# A fitted model's guesses for materials that may not exist

ML-r2SCAN predicts that a Ti3Hf gate electrode on ZrO2 (remark: a learned potential made the glass; this method failed a lab check) has a Φm,eff of 3.72 eV.

ML-r2SCAN gives Ga3Rh on amorphous ZrO2 (remark: a learned potential made the glass; this method failed a lab check) a Φm,eff of 3.89 eV.